ML-r²SCAN predicts that AlGaIrNiSr in P4/nmm has a compression modulus of 100 GPa. ML-HSE06+SOC predicts that the Ga₀.₀₆₂₅In₀.₉₃₇₅As/Al₀.₇₅In₀.₂₅As heterojunction, (110) orientation, at the in-plane lattice constant of InP (remark: this method failed a lab check) has a CBO (In₀.₂₅Al₀.₇₅As − In₀.₉₃₇₅Ga₀.₀₆₂₅As) of 0.88 eV. ML-RPBE gives a (301)-oriented surface of Cu₃Fe₅Ge in I4/mmm a hydrogen adsorption energy calculated with the RPBE functional of -0.56 eV. ML-HSE06+SOC gives In0.75Al0.25As/InAs0.5P0.5 on GaSb(001) (remark: this method failed a lab check) a VBO (In₀.₇₅Al₀.₂₅As − InAs₀.₅P₀.₅) of 0.07 eV. ML-r²SCAN predicts that a (101̄2)-oriented surface of Ta₆CN₂ in P312 has a meta-GGA (r2SCAN) adsorption energy for *H of -1.25 eV. ML-r2SCAN+rVV10 gives Lu₂Ba₂O₅ in Ima2 an estimated energy gap of 2.78 eV. ML-r²SCAN predicts that a (110)-oriented surface of RbTiSi₂W₄ in P4/m has a work function of 2.18 eV. ML-DD-RSH-CAM predicts that an In-on-Sn substitution (InSn) in SnBaO₃ in Pm3̄m (remark: further charges may be stable) has a (0/+) thermodynamic transition level above the valence band edge of 1.03 eV. ML-r2SCAN+rVV10 with HSE06 band edges predicts that the MgGa₂O₄ (001)–Ir (111) interface has an n-type Schottky barrier of 2.08 eV. ML-HSE gives a-Si$_{0.84}$La$_{0.1}$Mg$_{0.06}$O$_x$ (remark: a learned potential made the glass) an estimated gap with tail states of 5.79 eV. ML-r2SCAN with HSE06 band edges gives Ta2B on InGaP2(001) (remark: this method failed a lab check) an n-type Schottky barrier of 0.75 eV. ML-r2SCAN+rVV10 predicts that cubic GaN (100) deposited on NaI (100) (remark: this method failed a lab check) has a work of separation (WoS) of 0.96 J/m^2. ML-r2SCAN+rVV10 gives CuY₄S₂ in P4/nmm a modulus of rigidity of 42.7 GPa. an ML model of the study of adsorption in HSE06+D4 (starting from r2SCAN's structures) gives the (110) surface of Bi3Ga5O12 in Ia-3d an energy of adsorption of nitrogen from D4-corrected HSE06 of 1.81 eV. ML-r²SCAN predicts that a (010)-oriented surface of PtPdLa₂ in P2₁/m has a γ_surf of 0.89 J/m^2. ML-DD-RSH-CAM gives a Cr-on-Li substitution (CrLi) in Li₃BS₃ in Pnma (remark: further charges may be stable) a (−/0) thermodynamic transition level above the valence band edge of 4.93 eV.